# Estimates from a network trained on simulations for possibly hypothetical materials

ML-DFT (r2SCAN) predicts that tetragonal RbUSe2IO7 (#140) has a phonon contribution to the Helmholtz free energy (T = 100 K) of 50.1 meV atom⁻¹. ML-DFT (r2SCAN) predicts that trigonal BaZnGeF6 (#143) has a phonon contribution to the Helmholtz free energy (T = 100 K) of 35.4 meV atom⁻¹. ML-DFT (r2SCAN) predicts that Cu(PF6)F (P-1) has a phonon contribution to the Helmholtz free energy (T = 100 K) of 69.2 meV atom⁻¹. ML-r2SCAN+rVV10 gives tetragonal Ta3TeMoSe16 (#131) a phonon contribution to the Helmholtz free energy (T = 100 K) of 22.9 meV atom⁻¹. ML-r2SCAN+U predicts that Ca2CuPtO6 (R3) has a phonon contribution to the Helmholtz free energy (T = 100 K) of 57.6 meV atom⁻¹. ML-DFT (r2SCAN) predicts that monoclinic MnHC2O3 (#14) has a phonon contribution to the Helmholtz free energy (T = 100 K) of 133.2 meV atom⁻¹. ML-DFT (r2SCAN) gives orthorhombic KNaSc2Cr4O16 (#63) a phonon contribution to the Helmholtz free energy (T = 100 K) of 71.3 meV atom⁻¹. ML-DFT (r2SCAN) predicts that ScAg4Sb12Au3 (I41/a) has a phonon contribution to the Helmholtz free energy (T = 100 K) of 9.1 meV atom⁻¹. ML-DFT (r2SCAN) predicts that Ac6MgGe2S14 (P3) has a phonon contribution to the Helmholtz free energy (T = 100 K) of 29.6 meV atom⁻¹. ML-r2SCAN+U gives monoclinic lutetium iron oxide Lu3FeO7 (#4) a phonon contribution to the Helmholtz free energy (T = 100 K) of 59.9 meV atom⁻¹. ML-DFT (r2SCAN) predicts that monoclinic VCrPO7 (#13) has a phonon contribution to the Helmholtz free energy (T = 100 K) of 87.7 meV atom⁻¹. ML-r2SCAN+U predicts that monoclinic scandium cobalt oxide ScCo3O6 (#12) has a phonon contribution to the Helmholtz free energy (T = 100 K) of 82.2 meV atom⁻¹. ML-r2SCAN+rVV10 predicts that tetragonal Ta2Cr3S5O3 (#99) has a phonon contribution to the Helmholtz free energy (T = 100 K) of 50.2 meV atom⁻¹. ML-DFT (r2SCAN) predicts that tetragonal titanium gold aluminum antimonide Ti2Au2AlSb (#122) has a phonon contribution to the Helmholtz free energy (T = 100 K) of 28.7 meV atom⁻¹. ML-r2SCAN+rVV10 gives Sr2GeSe4 (P21/m) a phonon contribution to the Helmholtz free energy (T = 100 K) of 16.4 meV atom⁻¹. ML-r2SCAN+U predicts that MnTi(InO3)2 (R-3) has a phonon contribution to the Helmholtz free energy (T = 100 K) of 60.5 meV atom⁻¹. ML-DFT (r2SCAN) gives monoclinic Sr3TmSc3Cr3Se3O24 (#14) a phonon contribution to the Helmholtz free energy (T = 100 K) of 69.0 meV atom⁻¹. ML-DFT (r2SCAN) predicts that BaCa3Ir2Rh2O12 (Immm) has a phonon contribution to the Helmholtz free energy (T = 100 K) of 61.0 meV atom⁻¹. ML-DFT (r2SCAN) gives orthorhombic zinc scandium oxide ZnSc2O4 (#40) a phonon contribution to the Helmholtz free energy (T = 100 K) of 64.4 meV atom⁻¹. ML-DFT (r2SCAN) predicts that monoclinic BaSr2Cu2H2O4 (#8) has a phonon contribution to the Helmholtz free energy (T = 100 K) of 68.9 meV atom⁻¹. ML-DFT (r2SCAN) gives monoclinic Rb2B3O4F3 (#5) a phonon contribution to the Helmholtz free energy (T = 100 K) of 90.7 meV atom⁻¹. ML-r2SCAN+rVV10 gives monoclinic BiOSe (#12) a phonon contribution to the Helmholtz free energy (T = 100 K) of 28.8 meV atom⁻¹. ML-DFT (r2SCAN) gives trigonal SrSm8Mg3Pt4O20 (#147) a phonon contribution to the Helmholtz free energy (T = 100 K) of 54.4 meV atom⁻¹. ML-DFT (r2SCAN) gives monoclinic NpMoO4F (#14) a phonon contribution to the Helmholtz free energy (T = 100 K) of 59.4 meV atom⁻¹.